Surrogate-model predictions

According to surrogate DFT-r2SCAN, C migration by the vacancy mechanism in InP (F-43m) (zinc-blende, on P's site, paired with a vacancy of P, charge -2) has a migration barrier of 2.08 eV.